Calculated results with some random noise added

approximate HSE06 predicts that the Cu_Ga-S_As pair in zinc-blende GaAs has a complex binding energy with E_F at mid-gap of 0.94 eV.
approximate HSE06 predicts that Ge on Al's site next to Ge on Al's site in wurtzite AlN (remark: the host may rearrange around Ge_Al–Ge_Al(-2)) has a transition level below conduction band (0/-2) of 0.49 eV.
approximate r2SCAN gives interstitial Pd with charge 0 in quartz-type GeO2 a diffusion barrier (along [0 0 1]) of 0.84 eV.
approximate HSE06 gives a La_Hf substitution paired with a W_Hf substitution in monoclinic HfO2 in P21/c a complex binding energy, La_Hf(0) + W_Hf(+2) → La_Hf–W_Hf(+2) of 0.84 eV.
approximate HSE06 gives Te substituting for Sb adjacent to a vacancy on the Ga sublattice in cubic GaSb an energy of the 0/-1 transition above the valence band top of -0.16 eV.
approximate HSE06 predicts that the Ag_Zn-Cl_S complex in zinc-blende ZnS in F-43m has an energy released by the reaction Ag_Zn(0) + Cl_S(+1) → Ag_Zn–Cl_S(+1) of 0.51 eV.
approximate HSE06 gives a complex of substitutional W on the In site and the H interstitial at nearest-neighbour separation in InGaZnO4 in P2/m (an ordered alloy) (remark: W_In–H_i(+4) may not be converged; W_In(+3) may not be converged) an energy lowering upon pairing, W_In(+3) + H_i(+1) → W_In–H_i(+4) of -0.37 eV.
approximate HSE06 gives Al on Zr's site next to W on Hf's site in HfZrO4 in Pc (an ordered alloy) a binding energy for Al_Zr(-1) + W_Hf(-2) → Al_Zr–W_Hf(-3) of -0.05 eV.
approximate HSE06 gives the Zn_Ga-V_Ga complex in CuAu-I ordered InGaAs2 in P-4m2 (an ordered alloy) (remark: Zn_Ga–v_Ga(-2) is lower with its parts further apart; the host may rearrange around Zn_Ga–v_Ga(-2); Zn_Ga–v_Ga can rearrange into a lower defect; at or just beyond a band edge in HSE06) a (-2/-3) level measured from the valence band maximum of 0.82 eV.
approximate HSE06 predicts that the La_Hf-La_Hf complex in hafnon, HfSiO4 has a binding energy (positive if they attract) (La_Hf(-1) + La_Hf(-1) → La_Hf–La_Hf(-2)) of -0.43 eV.
approximate HSE06 gives a complex of Si on the Zr site and interstitial O in monoclinic ZrO2 in P21/c a position of the +1/0 level above the VBM of 1.13 eV.
approximate HSE06 predicts that a complex of the C_i defect and the In-on-Si substitution at nearest-neighbour separation in silicon has a fixed-charge binding energy for In_Si(-1) + C_i(0) → In_Si–C_i(-1) of 0.56 eV.
approximate HSE06 gives lanthanum replacing an aluminum atom in α-Al2O3 a E_C − ε(+2/+1) of 7.42 eV.
approximate HSE06 predicts that a single N vacancy next to Sn on the Ga sublattice in wurtzite GaN has a E_C − ε(+2/+1) of 0.64 eV.
approximate HSE06 predicts that Ge on Ga's site next to interstitial H in β-Ga2O3 has a transition level above valence band (+2/0) of 3.95 eV.
approximate HSE06 gives interstitially diffusing Cr, q = +1 in ZnTe in F-43m (zinc-blende, unpaired electrons: 5) an activation energy for migration (in all three dimensions) of 0.69 eV.